Crystal; Functional; Remark; Energy of formation from the elements [eV per atom]
glassy zinc germanium silicon oxide (Zn0.48Ge0.32Si0.2O1.52); ML-r2SCAN+rVV10; a learned potential made the glass; -1.96
amorphous N11Te89; ML-r2SCAN+rVV10; a learned potential made the glass; 0.11
glassy zinc indium tungsten oxide (Zn0.72In0.14W0.14O1.35); ML-r2SCAN+rVV10; a learned potential made the glass; -1.75
amorphous La93Al7 oxide; ML-r2SCAN+rVV10; a learned potential made the glass; -3.64
amorphous Si59Ge41 oxide; ML-r2SCAN+rVV10; a learned potential made the glass; -2.46
melt-quenched amorphous W-La-Ge-B (18 at.% La, 10 at.% Ge and 4 at.% B, balance W); ML-r2SCAN meta-GGA; a learned potential made the glass; 0.32
amorphous Al51Zr21Hf17Te11 oxide; ML-r2SCAN+rVV10; a learned potential made the glass; -3.17
amorphous Si59H22N19 at 2.139 g/cm³; ML-r2SCAN+rVV10; a learned potential made the glass; -0.19
amorphous As oxide; ML-r2SCAN+rVV10; a learned potential made the glass; -1.42
glassy S-Te-P-Ga (34 at.% Te, 16 at.% P and 9 at.% Ga, balance S); ML-r2SCAN+rVV10; a learned potential made the glass; -0.16
amorphous Ag89Mg11 oxide; ML-r2SCAN+rVV10; a learned potential made the glass; -0.64
glassy zirconium hafnium aluminum scandium oxide (Zr0.32Hf0.29Al0.22Sc0.17O1.805); ML-r2SCAN+rVV10; a learned potential made the glass; -3.62
glassy Si22.3Ca17.5O55.9N4.2; ML-r2SCAN+rVV10; a learned potential made the glass; -3.05
amorphous Hf45Ge29Sn26 oxide; ML-r2SCAN+rVV10; a learned potential made the glass; -2.59
glassy (Ti0.43Si0.4Ge0.17)O2; ML-r2SCAN+rVV10; a learned potential made the glass; -2.87
glassy Se-Al-Sb (22 at.% Al and 18 at.% Sb, balance Se); ML-r2SCAN+rVV10; a learned potential made the glass; -0.58